Rough figures, taken from calculations and perturbed at random

approximate HSE06 predicts that the S_O–V_O complex [0] in HfO2 (Pca21) (polar orthorhombic) (remark: At the highest saddle the closed shell isn't the lowest electronic state) has a kinetic barrier to long-range diffusion (along [1 0 0]) of 2.62 eV.
approximate HSE06 gives the Ca_Ga-Zn_Ga complex in wurtzite GaN (remark: the host may rearrange around Ca_Ga–Zn_Ga(+1)) a ε(+1/-1) − E_V of 0.07 eV.
approximate HSE06 predicts that the V_O-V_Si pair in orthorhombic Si2N2O (remark: v_Si can rearrange into a lower defect) has an energy gain upon v_O(0) + v_Si(-1) → v_O–v_Si(-1) of 3.57 eV.
approximate HSE06 predicts that the Al_Si-V_Si complex in 4H-SiC (remark: Al_Si–v_Si(-1) can rearrange into a lower defect; Al_Si–v_Si can rearrange into a lower defect; v_Si can rearrange into a lower defect) has a binding energy (positive if they attract) (Al_Si(-1) + v_Si(0) → Al_Si–v_Si(-1)) of -0.22 eV.
approximate HSE06 gives substitutional germanium on the zirconium sublattice next to titanium on the zirconium site in monoclinic ZrO2 a binding energy (positive if they attract) (Fermi level at mid-gap) of 0.48 eV.
approximate HSE06 gives a complex of the V_Mo defect and a single Mo vacancy at nearest-neighbour separation in bulk 2H-MoS2 (remark: v_Mo–v_Mo(-3) may not be converged; v_Mo–v_Mo can rearrange into a lower defect) a transition level above valence band (-2/-3) of 0.91 eV.
approximate HSE06 gives a complex of Sb replacing a Si atom and a N_i interstitial in diamond cubic Si (Fd-3m) a binding energy (positive if they attract) (between neutral defects) of 1.26 eV.
approximate HSE06 predicts that nitrogen on the oxygen site paired with silicon substituting for hafnium in HfSiO4 (I41/amd) has a +1/0 level relative to the VBM of 2.63 eV.